W2OCl8 (C2/m) by ML-r2SCAN+U+rVV10 shifted to the HSE06 gap -> refractive-index anisotropy at 589 nm 1.0